Properties predicted by machine learning for possibly hypothetical materials (not simulated directly).

Calculations on Hf2OsTl intermetallic in P4/mmm with ML-DFT-r2SCAN yield a Young's modulus of 143 GPa.
Calculations on lanthanum magnesium manganese telluride (LaMgMnTe) in P6_3/mmc with ML-DFT-r2SCAN yield a d ln M/d ln V of 0.34.
Calculations on BiBO3 in Cc with ML-r2SCAN+rVV10 yield a mh* (DOS) of 2.69 m₀.
Calculations on C5H7BrO2Ir in P-1 with ML-r2SCAN+rVV10 yield a second-order elastic constant C44 of 7.4 GPa.
With ML-DFT-r2SCAN, we obtain for scandium titanium germanide (ScTi6Ge4) in Pbcn (remark: probably metallic, and in good metals electrons carry most of the heat) a minimum lattice thermal conductivity κ_min of 1.14 W/(m·K).
With ML-r2SCAN+rVV10 shifted to the HSE06 gap, we obtain for C2H8N4O4S in P1 an Abbe no. of 44.3.
Calculations on Bi7IrPdRh2 intermetallic in Pnma with ML-r2SCAN+rVV10 yield a lowest plasmon energy of 15.5 eV.
Calculations on La5Ag4Sn intermetallic in P-42_1m with ML-DFT-r2SCAN yield a ρλ of 22.7 ×10⁻¹⁶ Ω m².
With ML-DFT-r2SCAN, we obtain for potassium protactinium vanadium oxide (KPa2VO8) in P-42m a density ρ of 6.06 g/cm³.
Calculations on BCo5Ge2 in I4/mcm with ML-DFT-r2SCAN yield a maximum local magnetic moment of 1.41 Bohr magnetons.
With ML-r2SCAN+rVV10, we obtain for radium iron bismuth antimonide (Ra2Fe4BiSb3) in P-4m2 a transverse speed of sound of 1.91 km/s.
Calculations on TlBiF6 in P42/mcm with ML-r2SCAN shifted to the HSE06 gap yield a static refractive index n(0) of 1.71.